Estimated by a model fitted to DFT

zinc telluride (111)B/RbPrSe$_2$ (0001) stack by estimated r²SCAN+rVV10 → work of separation (WoS) 0.41 J/m²
HfSiS (001)/lithium hydroxide (001) stack by estimated r²SCAN+rVV10 (remark: this method failed a lab check: work of separation) → work of separation (WoS) 0.25 J/m²